# Estimates from a network trained on simulations for materials that may not exist (not simulated directly)

- (111)-oriented RbSrIrH₆ surface (space group F-43m): ML-r2SCAN+rVV10 surface energy 0.50 J/m²
- (100)-oriented Sr₅Rh₆Ni₆ surface (space group Im-3m): ML-DFT-r2SCAN surface energy 1.10 J/m²
- (11-20)-oriented Ca₂₆ThN₂₇Se₉ surface (space group P3m1): ML-DFT-r2SCAN surface energy 0.90 J/m²
- (010)-oriented Cd₄ZnBe₃Se₈ surface (space group Pc): ML-r2SCAN+rVV10 surface energy 0.49 J/m²